Estimated by a model fitted to DFT

{"formula": "Fm-3m ThN(100) on P4/mmm MnPd(101)", "xc": "ML-predicted r2SCAN+rVV10", "interface separation energy [J/m^2]": 2.38}
{"formula": "Ta(110) on ScPO4(100) (zircon structure)", "xc": "ML-predicted r2SCAN+rVV10", "remark": "this method failed a lab check: a work of adhesion's change between two substrates", "work of interfacial separation per unit area [J/m^2]": 1.17}
{"formula": "In(101)/MgAl2C2(10-11) junction", "xc": "ML-predicted r2SCAN+rVV10", "remark": "this method failed a lab check: work of separation", "interface separation energy [J/m^2]": 0.83}
{"formula": "LaCuO3(01-12)/HfW2(100) junction", "xc": "ML-predicted r2SCAN+rVV10", "interface separation energy [J/m^2]": 8.14}
{"formula": "Ta(110)/ZrB2(11-20) junction", "xc": "ML-predicted r2SCAN+rVV10", "interface separation energy [J/m^2]": 4.78}
{"formula": "Pnma Cr3C(010) on P42/mnm IrO2(100)", "xc": "ML-predicted r2SCAN+rVV10", "interface separation energy [J/m^2]": 6.07}
{"formula": "PtF4(010)/ZnO2H2(010) junction", "xc": "ML-predicted r2SCAN+rVV10", "interface separation energy [J/m^2]": 1.29}
{"formula": "NiSb2(010)/K(100) junction", "xc": "ML-predicted r2SCAN+rVV10", "interface separation energy [J/m^2]": 1.21}
{"formula": "ZrTe3(10-1)/LaCd(110) junction", "xc": "ML-predicted r2SCAN+rVV10", "interface separation energy [J/m^2]": 2.01}
{"formula": "ZrW2(110)/ZrB2(0001) junction", "xc": "ML-predicted r2SCAN+rVV10", "interface separation energy [J/m^2]": 6.25}
{"formula": "Ta2C(0001)/LaCu2(0001) junction", "xc": "ML-predicted r2SCAN+rVV10", "interface separation energy [J/m^2]": 4.06}
{"formula": "YTaO4(001)/NaNO3(10-14) junction", "xc": "ML-predicted r2SCAN+rVV10", "interface separation energy [J/m^2]": 0.71}
{"formula": "TaS2(0001)/Ta3N5(110) junction", "xc": "ML-predicted r2SCAN+rVV10", "remark": "this method failed a lab check: work of separation", "interface separation energy [J/m^2]": 0.75}
{"formula": "Nb3Si(100)/K(110) junction", "xc": "ML-predicted r2SCAN+rVV10", "interface separation energy [J/m^2]": 0.91}
{"formula": "I41/amd Mo2N(001) on Pnma PtSi(100)", "xc": "ML-predicted r2SCAN+rVV10", "interface separation energy [J/m^2]": 3.15}
{"formula": "MgWO4(010)/TlInSe2(110) junction", "xc": "ML-predicted r2SCAN+rVV10", "interface separation energy [J/m^2]": 0.29}
{"formula": "Ru(0001)/CoAl(100) junction", "xc": "ML-predicted r2SCAN+rVV10", "interface separation energy [J/m^2]": 5.28}
{"formula": "Ti2O(01-11)/ScPt3(100) junction", "xc": "ML-predicted r2SCAN+rVV10", "interface separation energy [J/m^2]": 4.41}
{"formula": "Pd2Ge(11-21)/Mo(110) junction", "xc": "ML-predicted r2SCAN+rVV10", "interface separation energy [J/m^2]": 3.85}
{"formula": "DyH2(111)/CuInTe2(001) junction", "xc": "ML-predicted r2SCAN+rVV10", "remark": "this method failed a lab check: work of separation", "interface separation energy [J/m^2]": 1.2}
{"formula": "Pm-3n V3Sn(110) on I4/mmm NbPd3(101)", "xc": "ML-predicted r2SCAN+rVV10", "interface separation energy [J/m^2]": 5.3}
{"formula": "I-42d ZnSnAs2(100) on Cmcm Sr3Sn2O7(100)", "xc": "ML-predicted r2SCAN+rVV10", "interface separation energy [J/m^2]": 0.92}
{"formula": "FeCo(110)/LaCuOS(102) junction", "xc": "ML-predicted r2SCAN+rVV10", "remark": "this method failed a lab check: work of separation", "interface separation energy [J/m^2]": 1.64}
{"formula": "Cu(110)/CdUO4(010) junction", "xc": "ML-predicted r2SCAN+rVV10", "remark": "this method failed a lab check: work of separation", "interface separation energy [J/m^2]": 1.27}